Estimates for ideal, clean interfaces

We ran surrogate r²SCAN+rVV10 on the orthorhombic ZrSi(001)/fcc Ag(111) interface and found that its separation work is 2.1 J m⁻². When the tetragonal MnIr(110)/hexagonal Nd(0001) interface is calculated with surrogate r²SCAN+rVV10, the separation work is 3.2 J m⁻². We ran surrogate r²SCAN+rVV10 on the orthorhombic Pd₃Te₂(010)/C15 ZrW₂(110) interface and found that its separation work is 3.9 J m⁻². When the tetragonal Sn(100)/orthorhombic Cu₂GeTe₃(010) interface is calculated with surrogate r²SCAN+rVV10, the separation work is 0.6 J m⁻². We ran surrogate r²SCAN+rVV10 on P213 RuSi(100) on Fm-3m Cs2TeBr6(100) and found that its separation work is 0.4 J m⁻². When the rhombohedral La₂GeI₂(0001)/orthorhombic MgB₇(001) interface is calculated with surrogate r²SCAN+rVV10, the separation work is 0.4 J m⁻². We ran surrogate r²SCAN+rVV10 on the tetragonal VNi₃(001)/tetragonal Mo₅Ge₃(100) interface and found that its separation work is 3.5 J m⁻². When a Pt₃Sn(111) coating on paratellurite-structured TeO₂(101) is calculated with surrogate r²SCAN+rVV10 (remark: this method failed a lab check: a work of adhesion's change between two substrates), the ideal work of separation (W_sep) is 0.8 J m⁻². When the cubic AcH₂(110)/rhombohedral LaAlO₃(10-14) interface is calculated with surrogate r²SCAN+rVV10 (remark: this method failed a lab check: work of separation), the separation work is 1.2 J m⁻². We ran surrogate r²SCAN+rVV10 on the hexagonal Hf₂S(0001)/hexagonal Dy(0001) interface and found that its separation work is 3.2 J m⁻². We ran surrogate r²SCAN+rVV10 on a Sr(001) coating on BN(110) (zinc blende type) (remark: this method failed its lab check) and found that its ideal work of separation (W_sep) is 1.2 J m⁻². We ran surrogate r²SCAN+rVV10 on the tetragonal Nb₄O₅(100)/orthorhombic PtGe(101) interface and found that its separation work is 3.1 J m⁻². We ran surrogate r²SCAN+rVV10 on the hexagonal WN(0001)/cubic CaS(100) interface (remark: this method failed a lab check: work of separation) and found that its separation work is 1.4 J m⁻². When the orthorhombic Pt₂Ge₃(100)/B2 VTc(110) interface is calculated with surrogate r²SCAN+rVV10, the separation work is 3.5 J m⁻². When the hexagonal Sc₅Ge₃(10-11)/tetragonal CuAl₂(101) interface is calculated with surrogate r²SCAN+rVV10, the separation work is 2.6 J m⁻². We ran surrogate r²SCAN+rVV10 on the orthorhombic NiGe(001)/tetragonal TaAs(001) interface and found that its separation work is 3.7 J m⁻².